Estimates, from a fitted model

# ML-estimated Debye temperature Θ_D [K]; ML-estimated melting point [K]
Y6Al21CoPd6 = 432 1513
Gd6Zr6Si2O25 = 501 2251
VCoAs = 428 1507
LuCu2B2C = 362 1725
LaCo4Sb12 = 305 1234
Ni4DyMg = 352 1511
Mn0.96Sb0.04 = 403 1479
ScMn3Zn9 (I4/mmm) = 362 1199
MoBr6 = 128 447
Hf2Co2NiIr = 286 1755
Tb4IrAu = 179 1444
SrMg5P4 = 449 1775
Bi0.5Tl0.5Ni2Se2 = 188 1071
LuPt4P2 = 218 1613
DyV2Ga4 = 392 1550
monoclinic VH5Se2BiO7 (P2_1/m, monoclinic) = 262 672
Cu6Mo6Si = 412 1554
LuCu0.03In1.97 = 202 1311
CsCuHg2S4 = 160 894
BOCl = 243 379
KZnBr3 = 145 618
LuGa2AsO7 = 423 1721
TbGe3Ru = 295 1430
GdRh4B = 324 1935